Estimates for ideal, clean interfaces

rhombohedral Pt3Te4(0001)/tetragonal AgAlSe2(101) stack / ML-r²SCAN+rVV10 (remark: this method failed a lab check: work of separation) / work of separation per unit area: 0.37 J m⁻²